The following values are all machine-learning estimates of the named functional's results, rather than calculations or measurements. Some random noise has been added.

In the case of As on F's site next to Au on Ca's site in CaF2 (Fm-3m), the association energy (> 0 is attractive) for neutral pair from neutral constituents from surrogate DFT-HSE06 is 4.0 eV.
What does surrogate DFT-HSE06 give for the binding energy (positive if they attract) (between neutral defects) of the arsenic–scandium complex (As_Se–Sc_i) in zincblende ZnSe (F-43m)? 2.95 eV.
For a system consisting of the cobalt-aluminum pair (Co_Ga–Al_i) in GaP, the surrogate DFT-HSE06 binding energy (positive if they attract) (between neutral defects) is 1.8 eV.
In this work, the binding energy of the complex (neutral defects, positive if bound) for the F_N-O_N complex in zinc blende BN at the surrogate DFT-HSE06 level is 1.3 eV.
If you need the neutral complex binding energy for ML MoS₂ with an added platinum atom on top of the layer sitting right next to a single palladium adatom, surrogate DFT-HSE06 gives 2.3 eV.
The surrogate DFT-HSE06 value of the E_b (positive if bound) for neutral pair from neutral constituents for a nearest-neighbor Na_B–Cl_i pair in h-boron nitride is 1.8 eV.
The surrogate DFT-HSE06 prediction for the complex binding energy (positive if bound) for neutral pair from neutral constituents of a vacancy of P next to Y on In's site in zinc-blende InP (F-43m) is 0.94 eV.
Note on Te on O's site next to interstitial Sc in InGaZnO4 (P2/m, an ordered alloy): binding energy E_b for neutral defects (positive means attraction) with surrogate DFT-HSE06 is -0.1 eV.
For a system consisting of interstitial F next to interstitial W in Si2N2O (Cmc21), the surrogate DFT-HSE06 pair binding energy (positive means attraction) for neutral pair from neutral constituents is 4.9 eV.
For reference, the surrogate DFT-HSE06 E_b (neutral pair from neutral constituents, positive = bound) for the (Ni_Si–Cu_i) defect complex in zirconium silicate (I41/amd, tetragonal) is 5.5 eV.
For a system consisting of a defect pair of Au replacing La and C replacing O in hexagonal lanthanum sesquioxide, the surrogate DFT-HSE06 binding energy of the complex (> 0 is attractive) for neutral defects is 2.93 eV.
The surrogate DFT-HSE06 value of the binding energy (positive if they attract) (between neutral defects) for V_O-Ca_Si in quartz (SiO2) (No. 154) is about 6.24 eV.
Evaluating the complex binding energy (neutral pair from neutral constituents, energy released on pairing) for a complex of vanadium at the Si position and Cl at the O position in zircon-type HfSiO4 with surrogate DFT-HSE06 gives about 1.4 eV.
This section concerns the complex formed by an interstitial Nb atom and Mg-site Ba (Nb_{i}–Ba_{Mg}) in B1 magnesia, whose complex binding energy for neutral pair from neutral constituents (energy released on pairing) in surrogate DFT-HSE06 is 1.8 eV.
With the surrogate DFT-HSE06 functional, the pair binding energy (neutral defects, > 0 is attractive) for Sc in an interstitial position paired with Bi at the O position (Scᵢ–Bi(O)) in cubic yttrium sesquioxide (Ia-3) works out to 4.2 eV.
We consider a complex of a single chlorine atom replacing Se and an added chlorine atom on top of the layer at nearest-neighbour separation in ML MoSe₂, for which the surrogate DFT-HSE06 neutral-pair binding energy (positive when the pair is more stable than its separate neutral parts) is 1.6 eV.
Method: surrogate DFT-HSE06; property: binding energy for neutral pair from neutral constituents (positive means attraction); structure: the (Cr_C–Sb_C) defect complex in C (Fd-3m); value: about 4.7 eV.
For the binding energy (positive if they attract) (between neutral defects) for a vacancy of F next to O on F's site in CaF2 (Fm-3m), the surrogate DFT-HSE06 value is about 3.5 eV.
